{"compound": "Ba3Al2As4", "space_group": "C2/c", "system": "C on As's site", "method": "ML-r2SCAN+rVV10 with HSE06 band edges", "remark": "further charges may be stable", "acceptor ionization energy (1−/0) [eV]": 0.33}
{"compound": "Ag7TaS6", "space_group": "Pc, monoclinic", "system": "titanium on the tantalum site (Ti(Ta))", "method": "ML-r2SCAN with HSE06 band edges", "remark": "further charges may be stable", "acceptor ionization energy (1−/0) [eV]": 0.08}
{"compound": "Mg4Nb2O9", "space_group": "P-3c1, trigonal", "system": "lithium on the magnesium site (Li(Mg))", "method": "ML-hybrid DFT (HSE06)", "remark": "further charges may be stable", "acceptor ionization energy (1−/0) [eV]": 0.69}
{"compound": "bismuth antimonate (BiSbO4)", "space_group": "C2/c, monoclinic", "system": "zinc on the bismuth site (Zn(Bi))", "method": "ML-hybrid DFT (HSE06)", "remark": "further charges may be stable", "acceptor ionization energy (1−/0) [eV]": 0.85}
{"compound": "AgZn2AlO4", "space_group": "I-42m, tetragonal", "system": "lanthanum on the aluminum site (La(Al))", "method": "ML-r2SCAN with HSE06 band edges", "remark": "further charges may be stable", "acceptor ionization energy (1−/0) [eV]": 2.75}
{"compound": "RhSnS", "space_group": "P2_1/c, monoclinic", "system": "phosphorus on the sulfur site (P(S))", "method": "ML-hybrid DFT (HSE06)", "remark": "further charges may be stable", "acceptor ionization energy (1−/0) [eV]": 0.00}
{"compound": "ZnIn2GeN4", "space_group": "I-42m, tetragonal", "system": "vacancy on the nitrogen sublattice (V(N))", "method": "ML-DD-RSH-CAM", "remark": "further charges may be stable", "acceptor ionization energy (1−/0) [eV]": 2.08}
{"compound": "ordered W0.5Mo0.5Se2", "space_group": "Cmm2, orthorhombic", "system": "niobium on the tungsten site (Nb(W))", "method": "ML-r2SCAN+rVV10 with HSE06 band edges", "remark": "further charges may be stable", "acceptor ionization energy (1−/0) [eV]": 0.08}
{"compound": "Rb3Bi2Br9", "space_group": "P-3m1", "system": "interstitial Br", "method": "ML-r2SCAN+rVV10 with HSE06 band edges", "remark": "further charges may be stable", "acceptor ionization energy (1−/0) [eV]": 1.14}
{"compound": "Li2AlBS4", "space_group": "I-4, tetragonal", "system": "gadolinium on the boron site (Gd(B))", "method": "ML-r2SCAN with HSE06 band edges", "remark": "further charges may be stable; 4f levels left out", "acceptor ionization energy (1−/0) [eV]": 4.13}
{"compound": "ScF3", "space_group": "Pm-3m", "system": "Zn on Sc's site", "method": "ML-r2SCAN with HSE06 band edges", "remark": "further charges may be stable", "acceptor ionization energy (1−/0) [eV]": 2.87}
{"compound": "TiFeRuSi", "space_group": "F-43m, cubic", "system": "germanium on the silicon site (Ge(Si))", "method": "ML-r2SCAN with HSE06 band edges", "remark": "further charges may be stable", "acceptor ionization energy (1−/0) [eV]": 1.15}
{"compound": "Cs4Zn3F10", "space_group": "Cmce", "system": "F vacancy", "method": "ML-DD-RSH-CAM", "remark": "further charges may be stable", "acceptor ionization energy (1−/0) [eV]": 8.68}
{"compound": "rubidium magnesium fluoride (RbMgF3)", "space_group": "Pm-3m, cubic", "system": "interstitial fluorine (F(i))", "method": "ML-DD-RSH-CAM", "remark": "further charges may be stable", "acceptor ionization energy (1−/0) [eV]": 5.52}
{"compound": "wurtzite-stannite Cu2MgSiS4", "system": "phosphorus on the silicon site (P(Si))", "method": "ML-r2SCAN with HSE06 band edges", "remark": "further charges may be stable", "acceptor ionization energy (1−/0) [eV]": 1.81}
{"compound": "BaSc2Si3O10", "space_group": "P2_1/m, monoclinic", "system": "fluorine on the oxygen site (F(O))", "method": "ML-hybrid DFT (HSE06)", "remark": "further charges may be stable", "acceptor ionization energy (1−/0) [eV]": 5.87}
{"compound": "Zn3GaAlSe6", "space_group": "R3, rhombohedral", "system": "lithium on the zinc site (Li(Zn))", "method": "ML-DD-RSH-CAM", "remark": "further charges may be stable", "acceptor ionization energy (1−/0) [eV]": 0.79}
{"compound": "AgZn2InS4", "space_group": "I-42m", "system": "Li on Zn's site", "method": "ML-r2SCAN+rVV10 with HSE06 band edges", "remark": "further charges may be stable", "acceptor ionization energy (1−/0) [eV]": 0.17}
{"compound": "Ta2Ir2GaSb", "space_group": "I-42d, tetragonal", "system": "vacancy on the iridium sublattice (V(Ir))", "method": "ML-hybrid DFT (HSE06)", "remark": "further charges may be stable", "acceptor ionization energy (1−/0) [eV]": 1.29}
{"compound": "BaYLiSe3", "space_group": "Cmcm, orthorhombic", "system": "barium on the yttrium site (Ba(Y))", "method": "ML-r2SCAN+rVV10 with HSE06 band edges", "remark": "further charges may be stable", "acceptor ionization energy (1−/0) [eV]": 0.34}
{"compound": "potassium metatitanate (K2TiO3)", "space_group": "Cmcm, orthorhombic", "system": "molybdenum on the titanium site (Mo(Ti))", "method": "ML-hybrid DFT (HSE06)", "remark": "further charges may be stable", "acceptor ionization energy (1−/0) [eV]": 4.76}
{"compound": "zinc indate (ZnIn2O4)", "space_group": "Fd-3m, cubic", "system": "lithium on the zinc site (Li(Zn))", "method": "ML-hybrid DFT (HSE06)", "remark": "further charges may be stable", "acceptor ionization energy (1−/0) [eV]": 0.43}
{"compound": "Ca2BiVO6", "space_group": "Cmc2_1, orthorhombic", "system": "silicon on the vanadium site (Si(V))", "method": "ML-hybrid DFT (HSE06)", "remark": "further charges may be stable", "acceptor ionization energy (1−/0) [eV]": 0.63}
{"compound": "MgPdTi2O6", "space_group": "Cmmm", "system": "Pd vacancy", "method": "ML-r2SCAN with HSE06 band edges", "remark": "further charges may be stable", "acceptor ionization energy (1−/0) [eV]": 0.34}